# Approximate values from a learned model for materials that may not exist (not simulated directly)

- Mn2NiTe6 (P-31m): ML-r²SCAN+rVV10 transverse sound speed 1.50 km/s